{"formula": "Sc6SiN3", "sg": "R3", "case": "(2-1-16) surface", "xc": "ML-r2SCAN", "γ_surf [J m-2]": 1.51}
{"formula": "Ag0.68Si0.06Te0.26 glass", "xc": "ML-r2SCAN+rVV10", "remark": "a learned potential made the glass", "formation energy [eV atom⁻¹]": 0.03}